ML-DFT (r2SCAN) gives In₃Pd₂Zn in Cmcm, No. 63 an interband part of Im ε(ω) at a photon energy of 2 eV of 20.9.
ML-DFT (r2SCAN) predicts that CaFe₂Si₂ in I4/mmm, No. 139 has a vibrational contribution to the free energy at 600 K of -94 meV/atom.
ML-DFT (r2SCAN) gives Ga₂W₄₅Zn₃ in P2₁/m, No. 11 a DOS at EF of 0.326 per eV per atom.
ML-r2SCAN+rVV10 and r2SCAN predicts that F₄Te in P2₁2₁2₁, No. 19 has a maximum shear piezoelectric charge constant of 23.5 pC/N.
ML-DFT (r2SCAN) predicts that TbZr2Be6 in P6/mmm has a longitudinal wave speed cL of 6.75 km s⁻¹.
ML-DFT (r2SCAN) predicts that Ni₃Pd₉Sr in C2/m, No. 12 has an interband part of Im ε(ω) at a photon energy of 0.5 eV of 92.
ML-DFT (r2SCAN) gives AgO₈Te₂Y in I4̄, No. 82 an elastic stiffness C13 of 68 GPa.
ML-DFT (r2SCAN) predicts that S₆SnTa₃ in P6₃/mcm, No. 193 has a bare conduction-electron plasma energy Ep of 2.43 eV.